Estimates for ideal, clean interfaces

cubic NbC(100) on a hexagonal TaSi2(0001) substrate
functional: ML-predicted r2SCAN+rVV10
interfacial work of separation: 2.4 J m-2

Fddd TiSi2(111) on Fm-3m Ag(100)
functional: ML-predicted r2SCAN+rVV10
interfacial work of separation: 1.8 J m-2

Sr(111)/PdSi(111) (MnP type) interface
functional: ML-predicted r2SCAN+rVV10
remark: this method has passed no lab check, and failed one on pairs that react
interfacial work of separation: 2.1 J m-2

Fm-3m Co2MnSi(211) on P63/mmc Cr2AlC(0001)
functional: ML-predicted r2SCAN+rVV10
interfacial work of separation: 5 J m-2